# A fitted model's guesses for known or invented materials (not calculations)

Q: What does ML-r²SCAN give for Ni2Sn5 (P-3m1, trigonal)?
A: The formation energy per atom is -0.05 eV per atom.